# Properties predicted by machine learning

BC₄Mg₄N₂₀P₁₁ (P1) / ML-r2SCAN (remark: without LO-TO splitting) / top optical phonon: 1662 cm⁻¹
glassy 49.7HfO₂-46.6TiO₂-3.6Lu₂O₃ (mol%) / ML-r2SCAN+rVV10 (remark: a learned potential made the glass) / formation energy: -3.55 eV/atom
interface between crystalline NbPt and ZrO₂ / ML-r2SCAN (remark: a learned potential made the glass; this method failed a lab check) / effective work function: 4.08 eV
hafnium(IV) nitride (I4̄3d), Ti substitutional on Hf / ML-r2SCAN with HSE06 band edges (remark: further charges may be stable) / transition level above valence band (+1/0): 0.01 eV